CaLaAgTe₃ (space group P2₁/m, no. 11), Zr replacing La | ML-r2SCAN+rVV10 with HSE06 band edges (remark: further charges may be stable) | transition level above valence band (+1/0): 1.03 eV
C₇H₇N₅S (space group C2/c, no. 15), F replacing S | ML-HSE (remark: further charges may be stable) | transition level above valence band (+1/0): 1.16 eV
Ag₂MgGeO₄ (space group I4̄, no. 82), C replacing O | ML-HSE (remark: further charges may be stable) | transition level above valence band (+1/0): 0.97 eV
C₈H₂I₃NO₄Pb (space group P1̄, no. 2), Pd replacing Pb | ML-DD-RSH-CAM (remark: further charges may be stable) | transition level above valence band (+1/0): 0.78 eV
Li₂PdO₂ (space group Immm, no. 71), Mg replacing Li | ML-DD-RSH-CAM (remark: further charges may be stable) | transition level above valence band (+1/0): 3.03 eV
(H₃O)LiSO₄ (space group Pna2₁, no. 33), Li antisite on the S site | ML-HSE (remark: further charges may be stable) | transition level above valence band (+1/0): 2.24 eV
Ag₂HgGeS₄ (space group I4̄, no. 82), La replacing Hg | ML-DD-RSH-CAM (remark: further charges may be stable) | transition level above valence band (+1/0): 1.76 eV
copper vanadium selenide (space group P4̄3m, no. 215), I replacing Se | ML-r2SCAN with HSE06 band edges (remark: further charges may be stable) | transition level above valence band (+1/0): 0.64 eV
Hf₂TiS₆ (space group C2/m, no. 12), Nb replacing Hf | ML-r2SCAN+rVV10 with HSE06 band edges (remark: further charges may be stable) | transition level above valence band (+1/0): 0.84 eV
orthorhombic perovskite calcium hafnium sulfide, La replacing Ca | ML-r2SCAN with HSE06 band edges (remark: further charges may be stable) | transition level above valence band (+1/0): 2.34 eV
BeCl2 (space group Ibam), O on Cl's site | ML-HSE (remark: further charges may be stable) | transition level above valence band (+1/0): 1.25 eV
CsMg₂Ga₃HgSe₈ (space group P2/m, no. 10), Li interstitial | ML-r2SCAN+rVV10 with HSE06 band edges (remark: further charges may be stable) | transition level above valence band (+1/0): 1.86 eV
molybdenum ditelluride (space group P6̄m2, no. 187), I replacing Te | ML-r2SCAN+rVV10 with HSE06 band edges (remark: further charges may be stable) | transition level above valence band (+1/0): 1.03 eV
InSiTe (space group R3̄m, no. 166), Cr replacing Te | ML-r2SCAN+rVV10 with HSE06 band edges (remark: further charges may be stable) | transition level above valence band (+1/0): 0.01 eV
Sr₃In₂P₄ (space group C2/c, no. 15), In antisite on the P site | ML-DD-RSH-CAM (remark: further charges may be stable) | transition level above valence band (+1/0): 0.50 eV
beta-calcium tetraborate, native Ca interstitial | ML-HSE (remark: further charges may be stable) | transition level above valence band (+1/0): 6.78 eV